ML-r²SCAN+rVV10 gives amorphous Sn-Ge-As-S (30 at.% Ge, 22 at.% As and 12 at.% S, balance Sn) (remark: a learned potential made the glass) a Young's modulus E of 48.9 GPa.